Rough figures, taken from calculations and perturbed at random

gallium mononitride, nitrogen–boron complex (N_i–B_Ga) by approximate HSE06 → binding energy (positive if they attract) (Fermi level at the valence band's top) 1.69 eV
aluminium nitride, vacancy–silicon complex (V_Al–Si_Al) by approximate HSE06 → transition level above valence band (-1/-2) 2.19 eV
yttrium aluminium garnet [Ia-3d], Ru_i diffusion, garnet, net charge +4, unpaired electrons: 2 by approximate r²SCAN (remark: In r2SCAN a form with the displaced host atom further from the guest, or the host further rearranged, lies up to 0.2 eV below the lowest compact form) → migration barrier (in all three dimensions) 1.63 eV
elemental silicon, nickel–nitrogen complex (Ni_i–N_Si) by approximate HSE06 (remark: the host may rearrange around N_Si–Ni_i(0)) → binding energy (positive if they attract) (N_Si(0) + Ni_i(0) → N_Si–Ni_i(0)) 0.38 eV
tin(IV) oxide [P42/mnm], As_i diffusion, rutile, net charge +5 by approximate HSE06 → migration barrier (along [0 0 1]) 0.49 eV
β-Si3N4 [P63/m], Hf on Si's site next to Si on N's site by approximate HSE06 (remark: some electrons of Hf_Si–Si_N(-3) may be the host's own) → transition level above valence band (-2/-3) 4.93 eV
alpha-aluminum(III) oxide [R-3c], carbon–carbon complex (C_Al–C_Al) by approximate HSE06 → binding energy (positive if they attract) (Fermi level at the valence band's top) 0.26 eV
4H-carborundum, oxygen–gallium complex (O_i–Ga_Si) by approximate HSE06 → binding energy (positive if they attract) (Ga_Si(0) + O_i(+1) → Ga_Si–O_i(+1)) 1.21 eV